ML-r2SCAN meta-GGA predicts that Ca13K2O39P4V6 in P4/nbm, tetragonal has an elastic shear modulus of 43.8 GPa. ML-r²SCAN with HSE06 band edges gives a P-for-Si substitution in Ag2S14Sc3SiSnY3 in P4/nmm, tetragonal (growth conditions giving the lowest defect formation energy) (remark: further charges may be stable) an energy of defect formation with the Fermi level at the gap centre of 0.39 eV. ML-r²SCAN+rVV10 gives a neutral Fe-site vacancy in AuFe3Hg2Sn6 in Pmn21, orthorhombic (at the Fe-rich extreme) a formation enthalpy of 0.28 eV. ML-r2SCAN meta-GGA gives AgAsGa2Te2 in I-4m2, tetragonal a high-frequency dielectric constant ε∞ (r2SCAN) of 11.5. ML-r2SCAN meta-GGA gives a (101)-oriented surface of CoZn2 in I4/mcm, tetragonal a work function of 4.35 eV. ML-r²SCAN with HSE06 band edges predicts that ErPt3/GaP(110) (remark: this method failed a lab check; 4f levels left out) has an n-type Schottky barrier of 1.29 eV. ML-HSE06 with spin–orbit coupling predicts that the In0.5625Al0.4375As0.375Sb0.625/In0.375Al0.625As0.5Sb0.5 interface, coherently strained to (110)-oriented GaSb (remark: this method failed a lab check) has a band offset VBM(In0.5625Al0.4375As0.375Sb0.625) − VBM(In0.375Al0.625As0.5Sb0.5) of 0.22 eV. ML-r2SCAN meta-GGA gives amorphous 39.9Ta2O5·60.1PbO (remark: a learned potential made the glass) a static dielectric constant of 21.3.